NpAcSr2O6 (I-42m, No. 121) | ML-r2SCAN | predicted electronic band gap 1.02 eV
nickel disilicide (111)/ML WSSe (Se side down) junction | ML-r2SCAN+rVV10 | rigid work of separation 0.36 J m⁻²
Zn2HgS3 (Fdd2, No. 43), substitutional W impurity at the Zn site, at the chemical potential limit most favorable to the defect | ML-r2SCAN with HSE06 band edges (remark: further charges may be stable) | defect formation energy E^f for a mid-gap Fermi level 2.48 eV
HgAs2O6 (P-31m, No. 162) | ML-r2SCAN | ε∞ 4.34
Ni2Co7Zr2H7 (C2, No. 5) | ML-r2SCAN | predicted electronic band gap 0.00 eV
GaAl3O6 (R-3), Cr on Ga's site | ML-HSE06 (remark: further charges may be stable) | acceptor ionization energy (0/-) 5.85 eV
Si2CO6 (P21/c, No. 14), Si self-interstitial, at the chemical potential limit most favorable to the defect | ML-r2SCAN with HSE06 band edges (remark: further charges may be stable) | defect formation energy E^f for a mid-gap Fermi level 6.93 eV
tungsten/beryllium telluride (110) interface | ML-r2SCAN | specific interface energy γi 2.25 J m⁻²